# ML estimates (not calculations)

1. film of NiAs2 on Si (001), with Y segregated at the interface: ML-r2SCAN with HSE06 band edges (remark: this method failed a lab check) Ec − EF at the interface 0.33 eV
2. film of NbIr on β-Ga2O3 (-201): ML-r2SCAN with HSE06 band edges (remark: this method failed a lab check) Ec − EF at the interface -0.03 eV
3. film of VNi2Ga on β-Ga2O3 (010): ML-r2SCAN with HSE06 band edges (remark: this method failed a lab check) Ec − EF at the interface 0.51 eV
4. NbPt2 on SiGe(001): ML-r2SCAN with HSE06 band edges (remark: this method failed a lab check) Ec − EF at the interface 0.77 eV
5. film of Pt2Te3 on Si (001): ML-r2SCAN with HSE06 band edges (remark: this method failed a lab check) Ec − EF at the interface 0.62 eV
6. LaCu2 on 3C-SiC(001): ML-r2SCAN with HSE06 band edges (remark: this method failed a lab check) Ec − EF at the interface 0.50 eV
7. film of Ir2Si on c-BN (110): ML-r2SCAN with HSE06 band edges (remark: this method failed a lab check) Ec − EF at the interface 3.09 eV
8. Pd on F-terminated diamond(110): ML-r2SCAN with HSE06 band edges (remark: this method failed a lab check) Ec − EF at the interface 1.31 eV
9. Lu5Si3 on 6H-SiC(000-1): ML-r2SCAN with HSE06 band edges (remark: this method failed a lab check) Ec − EF at the interface 1.06 eV
10. film of Sc2Pt on In2AsP (110): ML-r2SCAN with HSE06 band edges (remark: this method failed a lab check) Ec − EF at the interface -0.19 eV
11. film of Nb on β-Ga2O3 (100): ML-r2SCAN with HSE06 band edges (remark: this method failed a lab check) Ec − EF at the interface 0.23 eV
12. RuZn3 on InAs(110): ML-r2SCAN with HSE06 band edges (remark: this method failed a lab check) Ec − EF at the interface -0.46 eV
13. CuZn on GaSb(001): ML-r2SCAN with HSE06 band edges (remark: this method failed a lab check) Ec − EF at the interface 0.38 eV
14. film of CuGa2 on 4H-SiC (0001): ML-r2SCAN with HSE06 band edges (remark: this method failed a lab check) Ec − EF at the interface 1.47 eV
15. film of ErH2 on SiGe (001): ML-r2SCAN with HSE06 band edges (remark: this method failed a lab check; 4f levels left out) Ec − EF at the interface 0.33 eV
16. film of CrSi on Si (110), with Sc segregated at the interface: ML-r2SCAN with HSE06 band edges (remark: this method failed a lab check) Ec − EF at the interface 0.32 eV
17. film of Zr5Si3 on diamond (001): ML-r2SCAN with HSE06 band edges (remark: this method failed a lab check) Ec − EF at the interface 3.98 eV
18. TaV2 on CdSe(000-1): ML-r2SCAN with HSE06 band edges (remark: this method failed a lab check) Ec − EF at the interface 0.17 eV
19. film of LaZn on O-terminated diamond (001): ML-r2SCAN with HSE06 band edges (remark: this method failed a lab check) Ec − EF at the interface 4.10 eV
20. Y5Si3 on GaP(001): ML-r2SCAN with HSE06 band edges (remark: this method failed a lab check) Ec − EF at the interface 0.86 eV
21. film of NiP3 on N-terminated diamond (110): ML-r2SCAN with HSE06 band edges (remark: this method failed a lab check) Ec − EF at the interface 2.31 eV
22. film of ZrNi2Si2 on 3C-SiC (001): ML-r2SCAN with HSE06 band edges (remark: this method failed a lab check) Ec − EF at the interface 0.55 eV
23. film of Ni2B on InP (001): ML-r2SCAN with HSE06 band edges (remark: this method failed a lab check) Ec − EF at the interface 0.41 eV
24. film of Ti4P3 on InAs (110): ML-r2SCAN with HSE06 band edges (remark: this method failed a lab check) Ec − EF at the interface -0.44 eV